Machine-learning estimates, not calculations

surrogate r2SCAN predicts that B migration by the vacancy mechanism in MgO (Fm-3m) (rock-salt, on Mg's site, paired with a vacancy of Mg, charge -1) has a migration barrier of 2.25 eV.

ML-predicted HSE06 predicts that H at an interstitial site complexed with Cu at an interstitial site in low quartz (silica) has a binding energy (positive if they attract) (Cu_i(+1) + H_i(-1) → Cu_i–H_i(0)) of 2.32 eV.

ML-estimated HSE06 predicts that interstitial H next to interstitial Mn in rhombohedral LaAlO3 (R-3c) has a binding energy (positive if they attract) (between neutral defects) of 1.53 eV.

ML-estimated HSE06 gives interstitial F next to interstitial O in wurtzite GaN (P63mc) a binding energy (positive if they attract) (F_i(-1) + O_i(-2) → F_i–O_i(-3)) of -0.23 eV.

surrogate HSE06 gives a Sr-on-Ga substitution complexed with a Si-on-As substitution in gallium arsenide (GaAs) (remark: shallow levels aren't counted) a transition level above valence band (0/-1) of 0.48 eV.

estimated HSE06 predicts that Fe at an interstitial site complexed with a N-on-O substitution in anatase (titanium dioxide) has a binding energy (positive if they attract) (N_O(-1) + Fe_i(+1) → N_O–Fe_i(0)) of 0.2 eV.

estimated HSE06 gives a Ta-on-Hf substitution complexed with a P-on-Hf substitution in monoclinic hafnium oxide (remark: shallow levels aren't counted) a transition level above valence band (-2/-3) of 5.12 eV.

ML-HSE06 predicts that a Na-on-Ga substitution complexed with a Be-on-Ga substitution in beta-gallium oxide (#12) (remark: shallow levels aren't counted) has a transition level below conduction band (0/-1) of 2.98 eV.